hexagonal BaSrYbSbO₆ in P6₃, hexagonal by ML-DFT-HSE06 → predicted band gap 4.64 eV